About these data: all values are estimated by a machine-learned model of the named method and are neither calculated nor measured. Some random noise has been added.

Result for one Mn atom in an interstitial position directly beside one Y atom in place of a host Si atom in silicon, surrogate HSE06 level, defect-pair binding energy (all species neutral, positive for attraction): about 2.0 eV.
As for a dopant-vacancy complex of composition B2V in silicon with one Mn atom in an interstitial position attached, the interstitial trapping energy (energy before capture minus energy after, neutral charge states throughout) with surrogate HSE06 comes out at 3.5 eV.
If surrogate HSE06 is used for the nearest-neighbour configuration of Co at an interstitial site and substitutional Be in silicon, the resulting pair binding energy (energy of the isolated neutral defects minus that of the neutral pair) is about 2.1 eV.
Result for a single O interstitial in the first coordination shell of one Zr atom in place of a host Ge atom in Ge (Fd-3m) (remark: all defects neutral), surrogate HSE06 level, defect-defect binding energy: 2.0 eV.
What does surrogate HSE06 give for the pair binding energy (neutral charge states, negative if unbound) of Cu on a host lattice site next to a single Ti interstitial in germanium? 1.9 eV.
Using surrogate HSE06, we find that the interstitial detachment energy (cost of moving the added interstitial far from the cluster, all species neutral) for the complex formed when an extra Ru atom between lattice sites joins a vacant site bordered by one Ge in substitutional positions in Si is 4.16 eV.
